Estimates for ideal, clean interfaces

- film of hafnium carbide (100) (Fm$\bar{3}$m) on holmium monotelluride (100) (Fm$\bar{3}$m): ML-estimated r2SCAN+rVV10 interfacial work of separation 1.13 J m-2
- film of hafnium oxide (100) (P4$_2$/nmc) on calcium metaantimonate (10$\bar{1}$2) (P$\bar{3}$1m): ML-estimated r2SCAN+rVV10 interfacial work of separation 1.99 J m-2
- P4/mmm FePt(100) on Pmmn RuB2(001): ML-estimated r2SCAN+rVV10 interfacial work of separation 3.67 J m-2
- film of tantalum disilicide (0001) (P6$_4$22) on barium stannate (110) (Pm$\bar{3}$m): ML-estimated r2SCAN+rVV10 (remark: this method failed a lab check: work of separation) interfacial work of separation 2.6 J m-2
- Im-3m W(110) on C2/m Ga2O3(100): ML-estimated r2SCAN+rVV10 (remark: this method failed a lab check: work of separation) interfacial work of separation 1.16 J m-2
- Pm-3n Nb3Ge(111) on Fd-3m Ge(111): ML-estimated r2SCAN+rVV10 (remark: this method failed a lab check: work of separation) interfacial work of separation 3.14 J m-2
- film of beryllium aluminate (010) (Pnma) on barium stannate (100) (Pm$\bar{3}$m): ML-estimated r2SCAN+rVV10 interfacial work of separation 1.76 J m-2
- film of ZrW$_2$(110) (Fd$\bar{3}$m) on scandium dodecaboride (110) (Fm$\bar{3}$m): ML-estimated r2SCAN+rVV10 interfacial work of separation 6.69 J m-2